monoclinic Fe3Pd4Cu2 (C2/m) / ML-r2SCAN / largest intraband plasma frequency 5.74 eV
monoclinic Y4RhGe (C2/c) / ML-r2SCAN / largest intraband plasma frequency 2.45 eV
monoclinic Sc4SbAsP2 (P2/m) / ML-r2SCAN / largest intraband plasma frequency 2.69 eV
hexagonal Mn3NbGa6Ag9MoP14 (P6_3/mcm) / ML-r2SCAN+rVV10 / largest intraband plasma frequency 2.12 eV
tetragonal La5PS4 (I4/m) / ML-r2SCAN+rVV10 / largest intraband plasma frequency 5.19 eV
monoclinic KLiIn6Se2S2 (C2/m) / ML-r2SCAN+rVV10 / largest intraband plasma frequency 2.90 eV
SrSb11Fe (C2/m) / ML-r2SCAN / largest intraband plasma frequency 2.12 eV
orthorhombic ScFeSb (Pnma) / ML-r2SCAN / largest intraband plasma frequency 1.16 eV
tetragonal Y7Lu6Hf14Mn23Au14 (I4/mmm) / ML-r2SCAN / largest intraband plasma frequency 2.36 eV
orthorhombic Ba3Pd2P2 (Immm) / ML-r2SCAN+rVV10 / largest intraband plasma frequency 3.26 eV
orthorhombic La2RuP (Amm2) / ML-r2SCAN / largest intraband plasma frequency 3.23 eV
orthorhombic Au7Zr2Cu2 (Imm2) / ML-r2SCAN / largest intraband plasma frequency 4.64 eV